amorphous Ge40In22Sb14Te24 / ML-r2SCAN+rVV10 (remark: a learned potential made the glass) / mass density ρm 5.84 g/cc